formula & method & remark & work of separation W$_{sep}$ [J/m2] \\
\hline
Au$_{2}$O$_{3}$ (010) [Fdd2] covered by MgO (100) [Fm$\bar{3}$m] & ML-r2SCAN+rVV10 & this method failed a lab check & 1.38 \\
PbSe (111) [Fm$\bar{3}$m] covered by NbSe$_{2}$ (0001) [P6$_{3}$/mmc] & ML-r2SCAN+rVV10 & this method failed a lab check & 0.41 \\
Sc$_{2}$O$_{2}$S (0001) [P6$_{3}$/mmc] covered by Ag$_{2}$SeO$_{4}$ (001) [Fddd] & ML-r2SCAN+rVV10 & this method failed a lab check & 0.87 \\
Bi$_{2}$In$_{4}$S$_{9}$ (001) [P2$_{1}$/m] covered by GaF$_{3}$ (10$\bar{1}$4) [R$\bar{3}$c] & ML-r2SCAN+rVV10 & this method failed a lab check & 0.87 \\
Ba$_{3}$V$_{2}$O$_{8}$ (0001) [R$\bar{3}$m] covered by PtCoO$_{2}$ (11$\bar{2}$0) [R$\bar{3}$m], lattice match 2 & ML-r2SCAN+rVV10 & this method failed a lab check & 1.03 \\
R-3c LaCuO3(11-20) on I-42d SiO2(101) & ML-r2SCAN+rVV10 & this method failed a lab check & 2.53 \\
P63/mmc Ti3Al(0001) on Pm-3m MgPd(110) & ML-r2SCAN+rVV10 & this method failed a lab check & 3.22 \\
BiSe$_{2}$ (100) [C2/m] covered by TiSb$_{2}$ (101) [I4/mcm] & ML-r2SCAN+rVV10 & this method failed a lab check & 1.23 \\
CaZn$_{2}$As$_{2}$ (0001) [P$\bar{3}$m1] covered by W$_{2}$C (010) [Pbcn], lattice match 2 & ML-r2SCAN+rVV10 & this method failed a lab check & 2.44 \\
AgAlTe$_{2}$ (110) [I$\bar{4}$2d] covered by Li$_{2}$S (110) [Fm$\bar{3}$m] & ML-r2SCAN+rVV10 & this method failed a lab check & 0.79 \\
GeSe (001) [Pnma] covered by BiOBr (001) [P4/nmm] & ML-r2SCAN+rVV10 & this method failed a lab check & 0.23 \\
PbO (100) [Pbcm] covered by InSe (0001) [R3m] & ML-r2SCAN+rVV10 & this method failed a lab check & 0.26 \\
BaTiO$_{3}$ (110) [P4mm] covered by RbBr (100) [Fm$\bar{3}$m] & ML-r2SCAN+rVV10 & this method failed a lab check & 0.44 \\
NiAl (110) [Pm$\bar{3}$m] covered by KNbO$_{3}$ (010) [Amm2] & ML-r2SCAN+rVV10 & this method failed a lab check & 1.28 \\
Ta (100) [Im$\bar{3}$m] covered by HgIn (11$\bar{2}$0) [R$\bar{3}$m] & ML-r2SCAN+rVV10 & this method failed a lab check & 2.90 \\
SnS$_{2}$ (0001) [P$\bar{3}$m1] covered by MnTiO$_{3}$ (01$\bar{1}$2) [R$\bar{3}$] & ML-r2SCAN+rVV10 & this method failed a lab check & 0.50 \\